These calculated values have been blurred a little, so none is exact

Formula & Symmetry & Case & Theory & Remark & Result \\
\hline
wurtzite GaN & P6$_{3}$mc & complex formed by a sulfur-for-nitrogen substitution and an indium-for-gallium substitution (S$_{N}$–In$_{Ga}$) & approximate HSE06 & - & binding energy (positive if bound) for In$_{Ga}$ (q = 0) + S$_{N}$ (q = +1) ⇌ (In$_{Ga}$–S$_{N}$) (q = +1) -0.88 eV \\
HfZrO4 & Pc & N on O's site next to Ta on Hf's site, an ordered alloy & approximate HSE06 & - & trap level E$_{t}$ − E$_{v}$ (+4/+3) 2.07 eV \\
h-BN & P6$_{3}$/mmc & interstitial hydrogen atom (H$_{i}$) & approximate HSE06 & - & trap level E$_{t}$ − E$_{v}$ (+1/-1) 3.33 eV \\
m-HfO$_{2}$ & - & complex formed by a tungsten-for-hafnium substitution and a sulfur-for-oxygen substitution (W$_{Hf}$–S$_{O}$) & approximate HSE06 & a level of S_O–W_Hf may be missing & binding energy (positive if bound) for S$_{O}$ (q = +2) + W$_{Hf}$ (q = +2) ⇌ (S$_{O}$–W$_{Hf}$) (q = +4) -0.84 eV \\
zircon-type HfSiO$_{4}$ & - & complex formed by a fluorine-for-oxygen substitution and an aluminum-for-silicon substitution (F$_{O}$–Al$_{Si}$) & approximate HSE06 & - & binding energy (positive if bound) for Al$_{Si}$ (q = -1) + F$_{O}$ (q = +1) ⇌ (Al$_{Si}$–F$_{O}$) (q = 0) 0.98 eV \\
4H-SiC & - & complex formed by a phosphorus-for-carbon substitution and a fluorine-for-carbon substitution (P$_{C}$–F$_{C}$) & approximate HSE06 & F_C–P_C(+4) may not be converged & trap level E$_{t}$ − E$_{v}$ (+4/+2) 0.69 eV \\
theta-Al$_{2}$O$_{3}$ & C2/m & complex formed by a hafnium-for-aluminum substitution and a hafnium-for-aluminum substitution (Hf$_{Al}$–Hf$_{Al}$) & approximate HSE06 & - & trap level E$_{t}$ − E$_{v}$ (+2/+1) 4.38 eV \\
orthorhombic YF$_{3}$ & - & silicon interstitial migration, net charge +4 & approximate r²SCAN & 1 of the search's elastic bands or relaxations gave no result, which could hide a lower path & migration barrier height along [0 1 0] 1.92 eV \\
fluorite-type NiSi$_{2}$ & - & fluorine interstitial migration & approximate r²SCAN & - & E$_{mig}$ for 3D diffusion 0.88 eV \\
InGaZnO$_{4}$ & P2/m & complex formed by an interstitial fluorine atom and a magnesium-for-zinc substitution (F$_{i}$–Mg$_{Zn}$), ordered alloy structure & approximate HSE06 & Mg_Zn–F_i(+1) can rearrange into a lower defect; Mg_Zn–F_i can rearrange into a lower defect; the host may rearrange around Mg_Zn–F_i(+1) & trap level E$_{t}$ − E$_{v}$ (+1/0) 0.65 eV \\
β-Ga2O3 & C2/m & Fe on Ga's site next to Li on Ga's site & approximate HSE06 & - & binding energy (positive if bound) for Fe$_{Ga}$ (q = 0) + Li$_{Ga}$ (q = 0) ⇌ (Fe$_{Ga}$–Li$_{Ga}$) (q = 0) -0.33 eV \\
rock-salt MgO & - & arsenic interstitial migration, triply positive & approximate r²SCAN & - & E$_{mig}$ for 3D diffusion 1.24 eV \\
ordered zinc-blende Si$_{0.5}$Ge$_{0.5}$ & - & nickel interstitial migration, net charge 0 & approximate r²SCAN & - & E$_{mig}$ for 3D diffusion 0.84 eV \\
alpha-quartz GeO$_{2}$ & - & complex formed by a nitrogen-for-oxygen substitution and a fluorine-for-oxygen substitution (N$_{O}$–F$_{O}$) & approximate HSE06 & F_O–N_O(+1) has rearranged away from the named sites & binding energy (positive if bound) for F$_{O}$ (q = +1) + N$_{O}$ (q = 0) ⇌ (F$_{O}$–N$_{O}$) (q = +1) 0.86 eV \\
bixbyite In2O3 & Ia-3 & C on O's site next to C on O's site & approximate HSE06 & C_O–C_O(+6) may not be converged; the host may rearrange around C_O(+4); a level of C_O–C_O may be missing & binding energy (positive if bound) for C$_{O}$ (q = +2) + C$_{O}$ (q = +4) ⇌ (C$_{O}$–C$_{O}$) (q = +6) -0.31 eV \\
rhombohedral LaAlO$_{3}$ & - & copper interstitial migration, doubly positive, unpaired electrons: 1 & approximate r²SCAN & - & E$_{mig}$ for 3D diffusion 2.41 eV \\
zinc-blende GaAs & - & complex formed by arsenic on the gallium site and arsenic on the gallium site (As$_{Ga}$–As$_{Ga}$) & approximate HSE06 & the host may rearrange around As_Ga–As_Ga(0) & binding energy (positive if bound) for Fermi level at the conduction band minimum 0.39 eV \\
diamond-cubic Ge & - & boron–vacancy pair moving on the germanium sublattice, singly negative & approximate r²SCAN & At the lowest form or the saddle a carrier is only weakly bound, and spreads over much of the supercell & E$_{mig}$ for 3D diffusion 2.17 eV \\
zinc-blende GaSb & F-43m & complex formed by a tellurium-for-antimony substitution and a silicon-for-antimony substitution (Te$_{Sb}$–Si$_{Sb}$) & approximate HSE06 & - & binding energy (positive if bound) for Si$_{Sb}$ (q = -1) + Te$_{Sb}$ (q = +1) ⇌ (Si$_{Sb}$–Te$_{Sb}$) (q = 0) -0.06 eV \\
2H-AlN & - & complex formed by a germanium-for-aluminum substitution and a beryllium-for-aluminum substitution (Ge$_{Al}$–Be$_{Al}$) & approximate HSE06 & - & trap level E$_{t}$ − E$_{v}$ (+1/0) 0.03 eV \\
rutile TiO$_{2}$ & - & magnesium–vacancy pair moving on the titanium sublattice, net charge -6 & approximate r²SCAN & 1 of the search's elastic bands or relaxations gave no result, which could hide a lower path; The guest and the vacancy have formal charges of one sign, so they may repel, and be kept together only by the definition & E$_{mig}$ for 3D diffusion 1.94 eV \\
baddeleyite (ZrO$_{2}$) & - & complex formed by an oxygen self-interstitial and an oxygen self-interstitial (O$_{i}$–O$_{i}$) & approximate HSE06 & - & binding energy (positive if bound) for O$_{i}$ (q = 0) + O$_{i}$ (q = +2) ⇌ (O$_{i}$–O$_{i}$) (q = +2) 0.31 eV \\
fcc Rh & - & chromium–vacancy pair moving on the rhodium sublattice & approximate r²SCAN & - & E$_{mig}$ for 3D diffusion 1.54 eV \\
wurtzite BeO & - & hafnium interstitial migration, net charge +4 & approximate r²SCAN & - & ΔE$_{m}$ for migration in the (0 0 1) plane 1.92 eV \\
hexagonal La$_{2}$O$_{3}$ & P-3m1 & oxygen–lanthanum divacancy (V$_{O}$–V$_{La}$) & approximate HSE06 & the host may rearrange around v_La–v_O(+1) & trap level E$_{t}$ − E$_{v}$ (+1/-1) 1.35 eV \\
rhombohedral LiTaO$_{3}$ & - & beryllium interstitial migration, doubly positive & approximate HSE06 & - & ΔE$_{m}$ for migration in the (0 0 1) plane 0.85 eV \\
cubic Y$_{2}$O$_{3}$ & - & complex formed by an oxygen vacancy and a zirconium-for-yttrium substitution (V$_{O}$–Zr$_{Y}$) & approximate HSE06 & - & trap level E$_{t}$ − E$_{v}$ (+2/+1) 3.85 eV \\
bcc Nb & - & cobalt–vacancy pair moving on the niobium sublattice & approximate r²SCAN & - & E$_{mig}$ for 3D diffusion 1.57 eV \\
2H-WSe$_{2}$ & - & complex formed by a nitrogen-for-selenium substitution and a molybdenum-for-tungsten substitution (N$_{Se}$–Mo$_{W}$) & approximate HSE06 & at or just beyond a band edge in HSE06 & trap level E$_{t}$ − E$_{v}$ (+1/0) -0.12 eV \\
α-quartz SiO$_{2}$ & P3$_{2}$21 & complex formed by a sulfur-for-oxygen substitution and a magnesium-for-silicon substitution (S$_{O}$–Mg$_{Si}$) & approximate HSE06 & - & trap level E$_{t}$ − E$_{v}$ (-1/-2) 4.39 eV \\
diamond cubic Si & Fd-3m & complex formed by an interstitial nitrogen atom and carbon at a substitutional site (N$_{i}$–C$_{Si}$) & approximate HSE06 & - & binding energy (positive if bound) for C$_{Si}$ (q = 0) + N$_{i}$ (q = -1) ⇌ (C$_{Si}$–N$_{i}$) (q = -1) 0.79 eV \\
zinc-blende BAs & - & copper interstitial migration, singly positive & approximate r²SCAN & - & E$_{mig}$ for 3D diffusion 1.52 eV \\